| compound | space group | method | formation energy [eV/atom] |
|---|---|---|---|
| Yb2Cu2O5 | Pna21 | ML-r²SCAN | -2.2 |
| hexagonal Sr2Ca2Ti4Ag8Pd | P-6m2, #187 | ML-r²SCAN | -0.1 |
| Hf3ZrAl8 | P3m1 | ML-r²SCAN | -0.5 |
| orthorhombic Mn2CdSiSe4 | Cmc21, #36 | ML-SCAN | -0.6 |